junction between β-AlIn0.25Ga0.75O3 and β-AlIn0.5Ga0.5O3 grown on β-Ga2O3(010) by an ML model of a dielectric-dependent hybrid + SOC (remark: this method failed a lab check) -> hole barrier from the first layer into the second -0.03 eV
orthorhombic ScSbTe3 [#62], Mg_Sc center by ML-r²SCAN+rVV10 with HSE06 band edges (remark: further charges may be stable) -> transition level above valence band (0/-1) 0.00 eV
glassy Fe80B12W8 by ML-r²SCAN (remark: a learned potential made the glass; the modulus is about 15% above a fully relaxed glass's) -> Young's modulus 163 GPa
Cu3Sn(001) [Pmmn]/CaNb2O6(100) [Pbcn] by ML-r²SCAN+rVV10 with HSE06 band edges (remark: this method failed a lab check) -> electron barrier 2.33 eV
Na2ZnSnO4 [Pc] by ML-r²SCAN -> electron effective mass 0.37 electron masses
trigonal Ti2VSO8 [#164] by ML-r²SCAN+U -> hole mass 10.1 m_e
tetragonal Ca2Zn2Ag2PdRh2 [#82] by ML-r²SCAN -> plasma frequency 3.72 eV
Sb(0001) on YAlO3(100) (orthorhombic perovskite structure) by ML-r²SCAN+rVV10 with HSE06 band edges -> electron barrier 3.80 eV
monoclinic Cs3GeS3 [#12] by ML-r²SCAN (remark: without LO-TO splitting) -> highest zone-center phonon 394 cm⁻¹
tetragonal Ba5Ga2Ge4Sb4 [#122] by ML-r²SCAN -> bulk modulus 34.7 GPa
monoclinic Ni2TiS3 (10-1) [#11] by ML-r²SCAN -> surface energy 0.16 J/m²
monoclinic Na2B2Se7 [#15], carriers: holes by ML-HSE06 with spin-orbit coupling where it matters, averaged at 300 K, over all directions -> mean hole mass in HSE06 1.42 mₑ
monoclinic BaTa2O6 [#12] by ML-r²SCAN (remark: without LO-TO splitting) -> highest zone-center phonon 828 cm⁻¹
N in the Au matrix (T = 750 K) by ML-r²SCAN -> free energy of segregation to grain boundaries -0.31 eV
orthorhombic MgAlVO4 [#74] by ML-r²SCAN (remark: without LO-TO splitting) -> highest zone-center phonon 728 cm⁻¹
cubic Fr2KAmBr6 [#225] by ML-r²SCAN+rVV10 -> electron effective mass 7.5 electron masses